Calculated results with some random noise added

At the approximate HSE06 level, N on O's site next to a vacancy of O in HfO2 in Pca21 (remark: a level of N_O–v_O may be missing) shows an Eb (positive if bound) for N_O⁻¹ + V_O⁺¹ → (N_O–V_O)⁰ of 0.32 eV.
According to approximate HSE06, a complex of substitutional indium and substitutional nitrogen in diamond cubic silicon has an Eb (positive if bound) for n-type limit, EF = Ec of 0.59 eV.
According to approximate HSE06, Ca on Al's site next to Mg on Al's site in α-Al2O3 in R-3c has an Eb (positive if bound) for neutral pair from neutral constituents of 0.96 eV.
At the approximate HSE06 level, a complex of an aluminum-on-silicon substitution and a phosphorus-on-silicon substitution in 4H-silicon carbide shows an Eb (positive if bound) for neutral pair from neutral constituents of 3.98 eV.